Machine-learning estimates, not calculations

Q: What does surrogate r2SCAN give for Ru interstitial carrying total charge +1 in ZrO2 (tetragonal)?
A: The migration barrier is 2.19 eV.

Q: What does ML-estimated HSE06 give for vacancy-assisted Sr on Si sites (with V_Si) carrying total charge +2 in SiC (3C)?
A: The diffusion barrier is 5.58 eV.